Predictions of a model fitted to DFT for materials that may not exist

- F-43m ZnTe(110) on I-42d AgInTe2(001), fit 2: ML-r2SCAN+rVV10 (remark: this method failed a lab check) ideal work of separation 0.47 J/m²
- Cmcm ScGe(010) on P-1 Mg2V2O7(001): ML-r2SCAN+rVV10 (remark: this method failed a lab check) ideal work of separation 1.68 J/m²
- Ti(0001)/SiO₂(100) (P4₁2₁2) junction: ML-r2SCAN+rVV10 (remark: this method failed a lab check) ideal work of separation 3.66 J/m²
- LaPt₂(110)/NbAs₂(001) junction: ML-r2SCAN+rVV10 (remark: this method failed a lab check) ideal work of separation 3.05 J/m²
- NdGa₂(101̄1)/Ca₄P₂O(001) junction: ML-r2SCAN+rVV10 (remark: this method failed a lab check) ideal work of separation 1.00 J/m²
- Tm(101̄1)/Bi₂GeTe₄(0001) junction: ML-r2SCAN+rVV10 (remark: this method failed a lab check) ideal work of separation 2.21 J/m²
- Mg₄Nb₂O₉(0001)/SnO₂(101) junction, fit 3: ML-r2SCAN+rVV10 (remark: this method failed a lab check) ideal work of separation 1.06 J/m²
- Au(111)/Ba₂CaWO₆(112) junction: ML-r2SCAN+rVV10 (remark: this method failed a lab check) ideal work of separation 0.86 J/m²